Estimates, from a fitted model

For each compound: ML-estimated highest phonon frequency [cm⁻¹]; ML-estimated atomic volume [Å³ per atom]; ML-estimated Debye characteristic temperature [K]
As0.4Sb1.6O3: 779, 16.4, 246
Ba7LiO8: 361, 19.9, 284
BiCoSe: 253, 19.6, 266
Mg0.18Fe0.82O: 529, 10.1, 512
Rb2Hf0.992Re0.008Cl6: 323, 29, 158
Ca6PbS3W3O19: 1048, 14.6, 319
Co3Na2H10Se3O18: 2281, 10.4, 376
InLiRb2Cl6: 320, 26, 208
VMnCe2O6: 650, 12.3, 419
Y2Te5MnCl2O13: 753, 16.6, 275
K2FeSO5: 1195, 14.9, 338
IrGa6Ca3Se2S12: 410, 22, 274
ZnNb2Ca3O9: 811, 12.1, 479
W2IrMnCaO12: 952, 12.8, 353
Sn3As4: 198, 25, 237
Ga2Cu2Se5: 253, 22, 246